ML-r²SCAN predicts that Au4AlSn in C2/m has a volume per atom of 19 Å3/atom. ML-r²SCAN+rVV10 gives SrSnTeS in Pmm2 a volume per atom of 31 Å3/atom. ML-r²SCAN gives WTi3N2 in P63/mmc a volume per atom of 12 Å3/atom. ML-r²SCAN predicts that La9YZr2Zn2S18 in P3m1 has a volume per atom of 24 Å3/atom.